Estimates for ideal, clean interfaces

rock-salt TbAs(100)/rock-salt LiF(100) by ML-estimated r²SCAN+rVV10 (remark: this method failed a lab check: work of separation) → ideal work of separation (W$_{sep}$) 0.52 J/m²
CuAu(101) on top of Pd-terminated PdCoO$_2$(0001) by ML-estimated r²SCAN+rVV10 (remark: this method has passed no lab check, and failed one on pairs that react) → separation work 3.7 J/m²
Mo(110) on MgWO4(−111) (wolframite structure) by ML-estimated r²SCAN+rVV10 (remark: this method failed a lab check: a work of adhesion's change between two substrates) → separation work 1.77 J/m²
β-Ta$_2$N(10$\bar{1}$0)/β-WP$_2$(010) by ML-estimated r²SCAN+rVV10 → ideal work of separation (W$_{sep}$) 3.04 J/m²
hexagonal WC(10$\bar{1}$0)/tetragonal ZnGa$_2$S$_4$(100) by ML-estimated r²SCAN+rVV10 (remark: this method failed a lab check: work of separation) → ideal work of separation (W$_{sep}$) 0.89 J/m²
A15 Cr$_3$Si(100)/tetragonal FePd(101) by ML-estimated r²SCAN+rVV10 → ideal work of separation (W$_{sep}$) 4.03 J/m²
Fm-3m PbSe(110) on P63/mmc BN(0001) by ML-estimated r²SCAN+rVV10 → ideal work of separation (W$_{sep}$) 0.33 J/m²
orthorhombic MoP$_2$(010)/hexagonal LaZn$_5$(11$\bar{2}$1) by ML-estimated r²SCAN+rVV10 → ideal work of separation (W$_{sep}$) 2.04 J/m²
Pd(001) on top of Ti-terminated Ti$_2$AlC(0001) by ML-estimated r²SCAN+rVV10 (remark: this method has passed no lab check, and failed one on pairs that react) → separation work 5.84 J/m²
rutile IrO$_2$(100)/hexagonal CrSi$_2$(10$\bar{1}$0) by ML-estimated r²SCAN+rVV10 (remark: this method failed a lab check: work of separation) → ideal work of separation (W$_{sep}$) 4.39 J/m²
K(110) on top of Mo$_2$B(101) by ML-estimated r²SCAN+rVV10 (remark: this method has passed no lab check, and failed one on pairs that react) → separation work 1.11 J/m²
α-CdP$_2$(010)/cubic BeS(110) by ML-estimated r²SCAN+rVV10 → ideal work of separation (W$_{sep}$) 0.39 J/m²
c-BN(111)B/rocksaline MgMoN$_2$(10$\bar{1}$0) by ML-estimated r²SCAN+rVV10 → ideal work of separation (W$_{sep}$) 1.93 J/m²
R-3m Bi(01-12) on P21/c La2SiO5(010) by ML-estimated r²SCAN+rVV10 (remark: this method failed a lab check: work of separation) → ideal work of separation (W$_{sep}$) 0.47 J/m²
CoAl(110) on InTaO4(−111) (wolframite structure) by ML-estimated r²SCAN+rVV10 (remark: this method failed a lab check: a work of adhesion's change between two substrates) → separation work 1.46 J/m²
Sn(100) on top of Ni$_2$Si(100) by ML-estimated r²SCAN+rVV10 (remark: this method has passed no lab check, and failed one on pairs that react) → separation work 2.12 J/m²
Im-3m Cr(100) on Pm-3n Mo3Si(111) by ML-estimated r²SCAN+rVV10 → ideal work of separation (W$_{sep}$) 4.06 J/m²
NiAl(110) on top of Cu$_2$O(111) by ML-estimated r²SCAN+rVV10 (remark: this method failed a lab check: a work of adhesion's change between two substrates) → separation work 2.19 J/m²
cubic ErSb(100)/cubic Ir$_3$Ge$_7$(100) by ML-estimated r²SCAN+rVV10 → ideal work of separation (W$_{sep}$) 1.45 J/m²
hexagonal CdS(10$\bar{1}$0)/tetragonal ScVO$_4$(100) by ML-estimated r²SCAN+rVV10 → ideal work of separation (W$_{sep}$) 0.35 J/m²
hexagonal Ru(10$\bar{1}$0)/hexagonal SrCuAs(10$\bar{1}$2) by ML-estimated r²SCAN+rVV10 (remark: this method failed a lab check: work of separation) → ideal work of separation (W$_{sep}$) 2.77 J/m²
L10 NbIr(101)/orthorhombic Ba$_2$ZnAs$_2$(010) by ML-estimated r²SCAN+rVV10 (remark: this method failed a lab check: work of separation) → ideal work of separation (W$_{sep}$) 1.68 J/m²
rhombohedral MoB$_2$(10$\bar{1}$4)/rhombohedral Bi(0001) by ML-estimated r²SCAN+rVV10 → ideal work of separation (W$_{sep}$) 1.05 J/m²
Pnma CoB(210) on Pm-3m TbMg(100) by ML-estimated r²SCAN+rVV10 → ideal work of separation (W$_{sep}$) 3.58 J/m²
Pnma NiGe(001) on R-3m B6O(01-12) by ML-estimated r²SCAN+rVV10 (remark: this method failed a lab check: work of separation) → ideal work of separation (W$_{sep}$) 2.56 J/m²
orthorhombic PtGe(011)/AlB2-type YSi$_2$(11$\bar{2}$0) by ML-estimated r²SCAN+rVV10 → ideal work of separation (W$_{sep}$) 1.68 J/m²
monoclinic NbSe$_3$(001)/fcc Ag(111) by ML-estimated r²SCAN+rVV10 → ideal work of separation (W$_{sep}$) 1.01 J/m²
Fm-3m Pt(110) on Pmmn RuB2(100) by ML-estimated r²SCAN+rVV10 → ideal work of separation (W$_{sep}$) 4.64 J/m²
hexagonal Mg(0001)/hcp Os(10$\bar{1}$1) by ML-estimated r²SCAN+rVV10 → ideal work of separation (W$_{sep}$) 3.48 J/m²
CsCl-type ThTe(111)/orthorhombic CaAg(010) by ML-estimated r²SCAN+rVV10 → ideal work of separation (W$_{sep}$) 1.23 J/m²
tetragonal TaAs(101)/post-perovskite CaPtO$_3$(001) by ML-estimated r²SCAN+rVV10 (remark: this method failed a lab check: work of separation) → ideal work of separation (W$_{sep}$) 1.6 J/m²
P-421m BaS3(100) on I4/mmm Sr4As2O(001) by ML-estimated r²SCAN+rVV10 → ideal work of separation (W$_{sep}$) 0.9 J/m²